Approximate values from a learned model for possibly hypothetical materials (not simulated directly).

ML-r²SCAN run on CsAgNpS3 (Cmcm), at 300 K finished: isotopically pure lattice thermal conductivity = 2.30 W/(m K)
an ML model of a learned potential run on amorphous Si₀.₆₇Al₀.₂₅La₀.₀₈O₁.₈₃ finished: density = 2.65 g/cm³
ML-r²SCAN run on Ca2O3 (Pm-3n), neutral O vacancy, O-rich finished: defect formation energy = 0.37 eV
ML-r²SCAN run on Pr3TlGa4Cu3 (R-3m), (0001) surface finished: surface energy = 0.98 J/m2